# Properties predicted by machine learning for real and hypothetical materials (not first-principles results)

ML-r2SCAN run on Sc3HfCu2 [No. 123] finished: formation energy with spin-orbit coupling = -0.14 eV/atom
ML-r2SCAN run on LaSn4Ge [No. 216] finished: formation energy with spin-orbit coupling = -0.19 eV/atom
ML-r2SCAN+rVV10 run on Ca2PtSbN [P4/mmm] finished: formation energy with spin-orbit coupling = -0.94 eV/atom
ML-r2SCAN run on BSc2Ge [No. 123] finished: formation energy with spin-orbit coupling = -0.58 eV/atom
ML-r2SCAN run on Y3Rh4In4 [No. 71] finished: formation energy with spin-orbit coupling = -0.68 eV/atom
ML-r2SCAN run on Th2ZrN4 [No. 64] finished: formation energy with spin-orbit coupling = -1.88 eV/atom
ML-r2SCAN run on NbPd6Ag5 [Cmmm] finished: formation energy with spin-orbit coupling = -0.19 eV/atom
ML-r2SCAN run on Ga2HfO5 [No. 63] finished: formation energy with spin-orbit coupling = -2.64 eV/atom
ML-r2SCAN run on SbIr2Sn2 [No. 129] finished: formation energy with spin-orbit coupling = -0.18 eV/atom
ML-r2SCAN run on SrCu4Ga8Si [P4mm] finished: formation energy with spin-orbit coupling = -0.19 eV/atom
ML-r2SCAN run on LiLa3 [No. 221] finished: formation energy with spin-orbit coupling = -0.01 eV/atom
ML-r2SCAN run on La6UO12 [R-3] finished: formation energy with spin-orbit coupling = -3.74 eV/atom